These calculated values have been blurred a little, so none is exact

Calculations on Mo migration by the vacancy mechanism in Ag (space group Fm-3m) (fcc, on Ag's site, paired with a vacancy of Ag) with approximate r²SCAN yield a migration barrier (in all three dimensions) of 0.62 eV.